Estimated by a model fitted to DFT

Hf3Ge2(110)/tetragonal MoO2(101) junction; ML-estimated r2SCAN+rVV10; ideal work of separation (W_sep) 3.7 J/m^2
Im-3m V(100) on Im-3m Cr(111); ML-estimated r2SCAN+rVV10; ideal work of separation (W_sep) 4.1 J/m^2
Pbcn Mo2C(101) on Pmn21 Cu2ZnSiS4(010); ML-estimated r2SCAN+rVV10 (remark: this method failed a lab check: work of separation); ideal work of separation (W_sep) 2 J/m^2
Ti(0001)/YOF(01-12) junction; ML-estimated r2SCAN+rVV10 (remark: this method failed a lab check: work of separation); ideal work of separation (W_sep) 1.7 J/m^2
SrTl(100)/Hf2Te(100) junction; ML-estimated r2SCAN+rVV10; ideal work of separation (W_sep) 1.3 J/m^2
LiZn(100)/BaCl2(100) junction; ML-estimated r2SCAN+rVV10 (remark: this method failed a lab check: work of separation); ideal work of separation (W_sep) 0.5 J/m^2
Yb(100)/CaHBr(001) junction; ML-estimated r2SCAN+rVV10 (remark: this method failed a lab check: work of separation); ideal work of separation (W_sep) 0.4 J/m^2
VTc(111)/KErTe2(0001) junction; ML-estimated r2SCAN+rVV10 (remark: this method failed a lab check: work of separation); ideal work of separation (W_sep) 0.7 J/m^2
Ba3GeO(010)/Cu2HgGeS4(001) junction; ML-estimated r2SCAN+rVV10; ideal work of separation (W_sep) 1 J/m^2
Pd(001)/K-terminated KMgF3(001) interface; ML-estimated r2SCAN+rVV10 (remark: this method failed a lab check: a work of adhesion's change between two substrates); separation work 0.4 J/m^2
LuPd(100)/PtSn2(111) junction; ML-estimated r2SCAN+rVV10; ideal work of separation (W_sep) 2.4 J/m^2
Mo3B2(201)/PtAs2(110) junction; ML-estimated r2SCAN+rVV10 (remark: this method failed a lab check: work of separation); ideal work of separation (W_sep) 3.1 J/m^2
Pm-3m LaZn(110) on P-4m2 AlInAs2(100) [zincblende (110)]; ML-estimated r2SCAN+rVV10 (remark: this method failed a lab check: work of separation); ideal work of separation (W_sep) 1.8 J/m^2
Mo2GaC(0001)/PrH2(110) junction; ML-estimated r2SCAN+rVV10; ideal work of separation (W_sep) 2.7 J/m^2
Im-3m Cr(100) on P63/mmc Pt2B(0001); ML-estimated r2SCAN+rVV10; ideal work of separation (W_sep) 3.8 J/m^2
TaON(100)/CaZnF4(001) junction; ML-estimated r2SCAN+rVV10; ideal work of separation (W_sep) 2.2 J/m^2
VNi3(001)/BaTiF6(01-12) junction; ML-estimated r2SCAN+rVV10 (remark: this method failed a lab check: work of separation); ideal work of separation (W_sep) 1.1 J/m^2
CoGe(100)/SnS2(0001) junction; ML-estimated r2SCAN+rVV10 (remark: this method failed a lab check: work of separation); ideal work of separation (W_sep) 0.9 J/m^2
NbTe2(20-1)/In2Se3(10-10) junction; ML-estimated r2SCAN+rVV10 (remark: this method failed a lab check: work of separation); ideal work of separation (W_sep) 0.2 J/m^2
PtTe(0001)/CaHI(001) junction; ML-estimated r2SCAN+rVV10 (remark: this method failed a lab check: work of separation); ideal work of separation (W_sep) 0.2 J/m^2
Pm-3m FeRh(110) on Fm-3m PtSn2(110); ML-estimated r2SCAN+rVV10; ideal work of separation (W_sep) 2.6 J/m^2
Pd13Te3(111)/Au(111) junction; ML-estimated r2SCAN+rVV10; ideal work of separation (W_sep) 2.5 J/m^2
ZrS(001)/GaSb(110) junction; ML-estimated r2SCAN+rVV10 (remark: this method failed a lab check: work of separation); ideal work of separation (W_sep) 0.6 J/m^2
ZrTe(11-20)/NiSi(001) junction; ML-estimated r2SCAN+rVV10; ideal work of separation (W_sep) 1.9 J/m^2